## K₂Ba₂GaGe₂ (Pmmn, no. 59)
ML-r²SCAN results
real part ε_1 of the complex permittivity for 633 nm light: 6.1

## TiCrIrGa (F4̄3m, no. 216)
ML-r²SCAN results
real part ε_1 of the complex permittivity for 633 nm light: 19.4

## yttrium disilicide (YSi₂) (P3̄m1, no. 164)
ML-r²SCAN results
real part ε_1 of the complex permittivity for 633 nm light: -6.8

## Hf₃CPN (P3̄m1, no. 164)
ML-r²SCAN results
real part ε_1 of the complex permittivity for 633 nm light: -5.8

## Sn2TeSeS2 (Immm)
ML-r2SCAN+rVV10 results
real part ε_1 of the complex permittivity for 633 nm light: 10.8

## Sc6Pd2In (Immm)
ML-r²SCAN results
real part ε_1 of the complex permittivity for 633 nm light: -4.7

## LaMnBiGe2 (I-4m2)
ML-r²SCAN results
real part ε_1 of the complex permittivity for 633 nm light: 4.0

## Ca2La3Cu5Ge2 (P-3m1)
ML-r²SCAN results
real part ε_1 of the complex permittivity for 633 nm light: -2.0

## In2Sn7 (P-31m)
ML-r²SCAN results
real part ε_1 of the complex permittivity for 633 nm light: -37.8

## Al₈GaFe₈Ge₈ (I4̄m2, no. 119)
ML-r²SCAN results
real part ε_1 of the complex permittivity for 633 nm light: 12.8

## Y₂Pd₂Ti (I4/mmm, no. 139)
ML-r²SCAN results
real part ε_1 of the complex permittivity for 633 nm light: -5.0

## TaRhSi₃ (C2/m, no. 12)
ML-r²SCAN results
real part ε_1 of the complex permittivity for 633 nm light: 10.5

## Y₄SnBi₂S (Imma, no. 74)
ML-r2SCAN+rVV10 results
real part ε_1 of the complex permittivity for 633 nm light: 7.1

## MgInAl₂ (P4mm, no. 99)
ML-r²SCAN results
real part ε_1 of the complex permittivity for 633 nm light: -47.0

## Ba2MgNi2 (Immm)
ML-r²SCAN results
real part ε_1 of the complex permittivity for 633 nm light: -1.8

## LaCuIrAl₅ (Imm2, no. 44)
ML-r²SCAN results
real part ε_1 of the complex permittivity for 633 nm light: -0.1